Approximate values from a learned model for known or invented materials.

1. HfW2/SiGe(110) metal-semiconductor junction: ML-r²SCAN with HSE06 band edges (remark: this method failed a lab check) electron barrier 0.5 eV
2. LaSe/4H-SiC(0001) metal-semiconductor junction: ML-r²SCAN with HSE06 band edges (remark: this method failed a lab check) electron barrier 0.9 eV
3. TiGe2/GaAs(110) metal-semiconductor junction: ML-r²SCAN with HSE06 band edges (remark: this method failed a lab check) electron barrier 0.5 eV
4. V3Pd on 4H-SiC(0001): ML-r²SCAN with HSE06 band edges (remark: this method failed a lab check) electron barrier 1.0 eV
5. AuAl2/ZnO(0001) metal-semiconductor junction: ML-r²SCAN with HSE06 band edges (remark: this method failed a lab check) electron barrier -0.8 eV
6. NbNi3 on InGaAs2(001): ML-r²SCAN with HSE06 band edges (remark: this method failed a lab check) electron barrier 0.0 eV
7. TiC on N-terminated diamond(001): ML-r²SCAN with HSE06 band edges (remark: this method failed a lab check) electron barrier 3.4 eV
8. RhGa/GaN(10-10) metal-semiconductor junction: ML-r²SCAN with HSE06 band edges (remark: this method failed a lab check) electron barrier 1.2 eV
9. Zr2Rh on Si(111), with segregated C: ML-r²SCAN with HSE06 band edges (remark: this method failed a lab check) electron barrier 0.4 eV
10. Y2C/Ge(001) metal-semiconductor junction: ML-r²SCAN with HSE06 band edges (remark: this method failed a lab check) electron barrier 0.2 eV
11. Ti2AlN on In2AsP(110): ML-r²SCAN with HSE06 band edges (remark: this method failed a lab check) electron barrier -0.2 eV
12. YZn12 on Ge(111): ML-r²SCAN with HSE06 band edges (remark: this method failed a lab check) electron barrier 0.5 eV
13. TiC/β-Ga2O3(001) metal-semiconductor junction: ML-r²SCAN with HSE06 band edges (remark: this method failed a lab check) electron barrier -0.1 eV
14. ZrRu2 on GaAs(110): ML-r²SCAN with HSE06 band edges (remark: this method failed a lab check) electron barrier 0.5 eV
15. CuZn/Si(001) metal-semiconductor junction: ML-r²SCAN with HSE06 band edges (remark: this method failed a lab check) electron barrier 0.5 eV
16. ScGa3/AlGaAs2(110) metal-semiconductor junction: ML-r²SCAN with HSE06 band edges (remark: this method failed a lab check) electron barrier 0.8 eV
17. ZrCr2/CdZnTe2(001) metal-semiconductor junction: ML-r²SCAN with HSE06 band edges (remark: this method failed a lab check) electron barrier 0.7 eV
18. Yb3Ge5/Si(110) metal-semiconductor junction: ML-r²SCAN with HSE06 band edges (remark: this method failed a lab check) electron barrier 0.5 eV
19. Ni3B/Ga2AsSb(001) metal-semiconductor junction: ML-r²SCAN with HSE06 band edges (remark: this method failed a lab check) electron barrier 0.2 eV
20. ZrVSi on AlGaN2(10-10): ML-r²SCAN with HSE06 band edges (remark: this method failed a lab check) electron barrier 1.7 eV
21. FeAs/GaP(110) metal-semiconductor junction: ML-r²SCAN with HSE06 band edges (remark: this method failed a lab check) electron barrier 1.2 eV
22. CoGa3/SiGe(110) metal-semiconductor junction: ML-r²SCAN with HSE06 band edges (remark: this method failed a lab check) electron barrier 0.7 eV
23. Sr5Ge3/4H-SiC(0001) metal-semiconductor junction: ML-r²SCAN with HSE06 band edges (remark: this method failed a lab check) electron barrier 1.0 eV
24. TaB/AlP(001) metal-semiconductor junction: ML-r²SCAN with HSE06 band edges (remark: this method failed a lab check) electron barrier 0.7 eV